crystal  space group  system  theory  median speed of heat-carrying phonons [km/s]
GaCa₃N₃  P6₃/mmc  temperature: 300 K  ML-r²SCAN  3.58
MnAsP₂O₇  C2  temperature: 300 K  ML-r²SCAN+U  2.77
Sr2SeF2  I4/mmm  at 300 K  ML-r²SCAN  2.27
SrMg₄O₅  C2/m  temperature: 300 K  ML-r²SCAN+U  4.19
CdNa₂Si₂O₆  Fdd2  temperature: 300 K  ML-r²SCAN  2.64
NiZn₂Mg₄O₇  P1̄  temperature: 300 K  ML-r²SCAN+U  4.51
Li4CoFeS4  I4mm  at 300 K  ML-r²SCAN  2.81
SnTiO4  P2/c  at 300 K  ML-r²SCAN  3.63
Ba6V12O35(O2)  P1  at 300 K  ML-r²SCAN  1.92
CoBiO₂  P4₁  temperature: 300 K  ML-r²SCAN+rVV10  1.82
Zr₂Bi₂PbO₉  Cmc2₁  temperature: 300 K  ML-r²SCAN  1.82
Sc₂NiS₄  C2/m  temperature: 300 K  ML-r²SCAN  3.20
Ba7Ga2Cl14O45  Cmce  at 300 K  ML-r²SCAN  1.89
Ag2Pm2Te3S  P-1  at 300 K  ML-r²SCAN+rVV10  1.64
VYN₃  P6₃cm  temperature: 300 K  ML-r²SCAN+U  3.75
K2MnZn2S4  P1  at 300 K  ML-r²SCAN+rVV10  2.11
YAuOS  P2221  at 300 K  ML-r²SCAN  1.82
ScLaO₃  Pnma  temperature: 300 K  ML-r²SCAN  3.32
MnLa₂SrO₆  P1̄  temperature: 300 K  ML-r²SCAN+U  2.70
TaPrSr₂O₆  P2₁/c  temperature: 300 K  ML-r²SCAN  2.63
Cr₂InAgO₈  I4̄m2  temperature: 300 K  ML-r²SCAN  2.21
SnAl₂Y₆S₁₄  P3  temperature: 300 K  ML-r²SCAN  2.60
GaMgB₆  P1̄  temperature: 300 K  ML-r²SCAN  5.33
Be₃Sr₂Ba₉Si₄O₂₂  I4mm  temperature: 300 K  ML-r²SCAN  2.51
MoZn₂MgN₄  Pmn2₁  temperature: 300 K  ML-r²SCAN  3.28
CoCrCuO₆  Cc  temperature: 300 K  ML-r²SCAN  3.96
Al8RuAu5O18  P42/mnm  at 300 K  ML-r²SCAN  3.12
MgBaSrSbP  Cmc2₁  temperature: 300 K  ML-r²SCAN+rVV10  1.99
Bi₂Ag₄In₄Te₅S₆  C2  temperature: 300 K  ML-r²SCAN  1.218
Hf₂Ag₃F₁₄  P1̄  temperature: 300 K  ML-r²SCAN  1.79
MgSr₂SbAs  Cmc2₁  temperature: 300 K  ML-r²SCAN+rVV10  2.04
BeCaO₂  P3₁21  temperature: 300 K  ML-r²SCAN  4.71